Estimates for ideal, clean interfaces

{"formula": "cubic TiN (100)/trigonal CaO2H2 (0001) interface", "xc": "ML-estimated r2SCAN+rVV10", "remark": "this method failed a lab check: work of separation", "W_sep [J/m^2]": 0.71}
{"formula": "tetragonal V5Si3 (100)/hexagonal Re (0001) interface", "xc": "ML-estimated r2SCAN+rVV10", "W_sep [J/m^2]": 5.27}
{"formula": "orthorhombic MoP2 (111)/cubic MgPd (110) interface", "xc": "ML-estimated r2SCAN+rVV10", "W_sep [J/m^2]": 2.4}
{"formula": "Pd (001)/C40-structured TaSi2 (0001)", "xc": "ML-estimated r2SCAN+rVV10", "remark": "this method has passed no lab check, and failed one on pairs that react", "W_sep [J/m^2]": 4.62}
{"formula": "cubic Nb (100)/tetragonal SnF4 (001) interface", "xc": "ML-estimated r2SCAN+rVV10", "remark": "this method failed a lab check: work of separation", "W_sep [J/m^2]": 2.89}
{"formula": "Fd-3m LaPt2(111) on Fd-3m YRh2(111)", "xc": "ML-estimated r2SCAN+rVV10", "W_sep [J/m^2]": 3.93}
{"formula": "tetragonal Ta2B (001)/hexagonal InGaO3 (11-20) interface", "xc": "ML-estimated r2SCAN+rVV10", "remark": "this method failed a lab check: work of separation", "W_sep [J/m^2]": 3.34}
{"formula": "hexagonal Zr5Al3C (10-10)/tetragonal HfH2 (101) interface", "xc": "ML-estimated r2SCAN+rVV10", "W_sep [J/m^2]": 2.5}
{"formula": "cubic LaNi2 (111)/cubic ZrW2 (111) interface", "xc": "ML-estimated r2SCAN+rVV10", "W_sep [J/m^2]": 4.23}
{"formula": "tetragonal Ti4O5 (101)/hexagonal TiB2 (0001) interface", "xc": "ML-estimated r2SCAN+rVV10", "W_sep [J/m^2]": 4.97}
{"formula": "hexagonal Ti5Si3 (10-11)/tetragonal CuAu (101) interface", "xc": "ML-estimated r2SCAN+rVV10", "W_sep [J/m^2]": 3.19}
{"formula": "cubic LaMg (110)/tetragonal AgAlTe2 (101) interface", "xc": "ML-estimated r2SCAN+rVV10", "remark": "this method failed a lab check: work of separation", "W_sep [J/m^2]": 1.41}
{"formula": "cubic LiH (100)/cubic SrTiO3 (100) interface", "xc": "ML-estimated r2SCAN+rVV10", "W_sep [J/m^2]": 1.55}
{"formula": "orthorhombic CrB (111)/hexagonal CoSn (10-10) interface", "xc": "ML-estimated r2SCAN+rVV10", "W_sep [J/m^2]": 3.19}
{"formula": "cubic Co2MnSn (110)/hexagonal Mo2GaC (10-10) interface", "xc": "ML-estimated r2SCAN+rVV10", "W_sep [J/m^2]": 2.66}
{"formula": "cubic TiIr3 (110)/cubic ThO2 (110) interface", "xc": "ML-estimated r2SCAN+rVV10", "remark": "this method failed a lab check: work of separation", "W_sep [J/m^2]": 2.29}